Values estimated by a neural network:

ML-r2SCAN with HSE06 band edges run on LaGaO₃ [R32], silicon atom occupying a lanthanum lattice site (remark: further charges may be stable) finished: transition level above valence band (+1/0) = 4.31 eV
ML-HSE06 run on disilicon dinitride oxide [Cmc2₁], carbon atom occupying an oxygen lattice site (remark: further charges may be stable) finished: transition level above valence band (+1/0) = 0.62 eV
ML-HSE06 run on ZnHo₂BaO₅ [P4/mmm], titanium atom occupying a holmium lattice site (remark: further charges may be stable; 4f levels left out) finished: transition level above valence band (+1/0) = 3.03 eV
ML-r2SCAN+rVV10 with HSE06 band edges run on cadmium germanium diarsenide [I4̄2d], selenium atom occupying an arsenic lattice site (remark: further charges may be stable) finished: transition level above valence band (+1/0) = 0.51 eV